Crystal; Space group; Functional; Remark; Result
YLi3Se3; P-1; ML-r2SCAN; -; maximum polar LO phonon wavenumber 389 1/cm
Sc2RuIn; P4/mmm; ML-r2SCAN; probably metallic, and in good metals electrons carry most of the heat; lower limit of lattice thermal conductivity 0.83 W/m-K
Hf4CoAgS9; C2/m; ML-r2SCAN+rVV10; -; imaginary part of the dielectric constant due to interband transitions at 0.5 eV 5
Mg7Zr9Al14Ag6; P1; ML-r2SCAN; -; root-mean-square Fermi velocity 3.2 ×10⁵ m/s